Estimates for ideal, clean interfaces

With surrogate r²SCAN+rVV10, we obtain for Cmcm NbB(001) on P-3m1 Sc2C(0001) a work of interfacial separation of 3 J m⁻².
Calculations on I41md NbP(101) on I4/mcm SrS2(112) with surrogate r²SCAN+rVV10 (remark: this method failed a lab check: work of separation) yield a work of interfacial separation of 1.75 J m⁻².
With surrogate r²SCAN+rVV10, we obtain for a 1T-PtTe$_2$(0001)/tetragonal NbAs(101) stack a work of interfacial separation of 1 J m⁻².
With surrogate r²SCAN+rVV10, we obtain for Fm-3m Pt(111) on I4/mmm Sr4As2O(101) (remark: this method failed a lab check: work of separation) a work of interfacial separation of 2.2 J m⁻².
Calculations on Pnna GeAsSe(001) on C2/c LuNbO4(010) with surrogate r²SCAN+rVV10 yield a work of interfacial separation of 0.35 J m⁻².
With surrogate r²SCAN+rVV10, we obtain for P63/mmc Nb2AlC(0001) on P6/mmm NbAu2(11-20) a work of interfacial separation of 4.64 J m⁻².
Calculations on Cmcm ZrSi2(010) on P63/mmc Ti3AlC2(0001) with surrogate r²SCAN+rVV10 yield a work of interfacial separation of 5.2 J m⁻².
Calculations on P4/mbm Mo3B2(110) on Pnma SnS(100) with surrogate r²SCAN+rVV10 (remark: this method failed a lab check: work of separation) yield a work of interfacial separation of 2.37 J m⁻².